Surrogate-model predictions

Q: What does ML-estimated r²SCAN+rVV10 give for a Pb(001) coating on PdCoO₂(011̄2) (remark: this method has passed no lab check, and failed one on pairs that react)?
A: The reversible work per unit area to separate the interface into two free surfaces is 1.2 J/m2.

Task: estimate the ML-estimated r²SCAN+rVV10 result for C2/m Pt₃Si(110) on a P6₃/mmc Be(101̄1) substrate.
Answer: work per unit area to separate the interface into two free surfaces 3.8 J/m2

Q: What does ML-estimated r²SCAN+rVV10 give for P3̄m1 Sc₂C(0001) on a R3̄ Mo₃Te₄(101̄1) substrate?
A: The work per unit area to separate the interface into two free surfaces is 2.2 J/m2.

Q: What does ML-estimated r²SCAN+rVV10 give for a Pd(001) coating on α-cristobalite-type SiO₂(101) (remark: this method failed a lab check: a work of adhesion's change between two substrates)?
A: The reversible work per unit area to separate the interface into two free surfaces is 0.4 J/m2.

Task: estimate the ML-estimated r²SCAN+rVV10 result for P6₃/mmc Ti₂GaN(0001) on an I4/mmm Cs₂HgO₂(001) substrate (remark: this method failed a lab check: work of separation).
Answer: work per unit area to separate the interface into two free surfaces 0.5 J/m2

Task: estimate the ML-estimated r²SCAN+rVV10 result for Im3̄m V(110) on an I4̄2d AgGaSe₂(101) substrate (remark: this method failed a lab check: work of separation).
Answer: work per unit area to separate the interface into two free surfaces 2.5 J/m2

Q: What does ML-estimated r²SCAN+rVV10 give for R3̄m RbDyO₂(101̄4) on a R3̄m Ba₂NF(011̄2) substrate?
A: The work per unit area to separate the interface into two free surfaces is 0.5 J/m2.

Task: estimate the ML-estimated r²SCAN+rVV10 result for Pm3̄m CuAu₃(110) on a Pmc2₁ AlGaN₂(100) [wurtzite (11-20)] substrate (remark: this method failed a lab check: work of separation).
Answer: work per unit area to separate the interface into two free surfaces 1.9 J/m2

Task: estimate the ML-estimated r²SCAN+rVV10 result for P63/mmc Ho(0001) on Pm-3m HfRu(100).
Answer: work per unit area to separate the interface into two free surfaces 4.2 J/m2

Q: What does ML-estimated r²SCAN+rVV10 give for I4/mmm MoSi₂(110) on a Fm3̄m Ca(111) substrate?
A: The work per unit area to separate the interface into two free surfaces is 2.1 J/m2.

Task: estimate the ML-estimated r²SCAN+rVV10 result for P6̄m2 NbN(101̄1) on an I4̄2d AgGaS₂(101) substrate (remark: this method failed a lab check: work of separation).
Answer: work per unit area to separate the interface into two free surfaces 2.4 J/m2

Task: estimate the ML-estimated r²SCAN+rVV10 result for Im-3m Mo(110) on P213 CoSi(100).
Answer: work per unit area to separate the interface into two free surfaces 4.4 J/m2

Q: What does ML-estimated r²SCAN+rVV10 give for Pnma NdBO₃(011) on a R3̄m Al₄C₃(0001) substrate?
A: The work per unit area to separate the interface into two free surfaces is 1.2 J/m2.

Task: estimate the ML-estimated r²SCAN+rVV10 result for Ibam Ti₆Ge₅(010) on a Pm3̄n Nb₃Au(100) substrate.
Answer: work per unit area to separate the interface into two free surfaces 3.5 J/m2

Task: estimate the ML-estimated r²SCAN+rVV10 result for P6₃/mmc Hf(101̄0) on a C2/c SrGa₄O₇(100) substrate (remark: this method failed a lab check: work of separation).
Answer: work per unit area to separate the interface into two free surfaces 3.6 J/m2

Q: What does ML-estimated r²SCAN+rVV10 give for P6/mmm NdGa2(10-11) on Pnma SrZrO3(001) (remark: this method failed a lab check: work of separation)?
A: The work per unit area to separate the interface into two free surfaces is 1.6 J/m2.

Task: estimate the ML-estimated r²SCAN+rVV10 result for Cmcm YSi(010) on a Pnma FeB(110) substrate.
Answer: work per unit area to separate the interface into two free surfaces 2.5 J/m2

Task: estimate the ML-estimated r²SCAN+rVV10 result for C2/m Ta2Te3(20-1) on Fm-3m KBr(100) (remark: this method failed a lab check: work of separation).
Answer: work per unit area to separate the interface into two free surfaces 0.2 J/m2

Task: estimate the ML-estimated r²SCAN+rVV10 result for Pnnm InS(100) on a Pm3̄m SrTiO₃(100) substrate.
Answer: work per unit area to separate the interface into two free surfaces 0.4 J/m2

Task: estimate the ML-estimated r²SCAN+rVV10 result for P2₁3 CoSi(110) on a Fm3̄m CdF₂(110) substrate (remark: this method failed a lab check: work of separation).
Answer: work per unit area to separate the interface into two free surfaces 1 J/m2

Task: estimate the ML-estimated r²SCAN+rVV10 result for Fd3̄m LuIr₂(100) on a Fd3̄m La₂Sn₂O₇(100) substrate (remark: this method failed a lab check: work of separation).
Answer: work per unit area to separate the interface into two free surfaces 4.2 J/m2

Task: estimate the ML-estimated r²SCAN+rVV10 result for P6/mmm HfB₂(0001) on a R3̄m B₆O(0001) substrate (remark: this method failed a lab check: work of separation).
Answer: work per unit area to separate the interface into two free surfaces 5.2 J/m2

Task: estimate the ML-estimated r²SCAN+rVV10 result for Pnma TiSi(110) on Pm-3m TiRe(110).
Answer: work per unit area to separate the interface into two free surfaces 4.3 J/m2

Q: What does ML-estimated r²SCAN+rVV10 give for Pbcn W₂C(101) on a R3̄m RbSmO₂(0001) substrate (remark: this method failed a lab check: work of separation)?
A: The work per unit area to separate the interface into two free surfaces is 0.7 J/m2.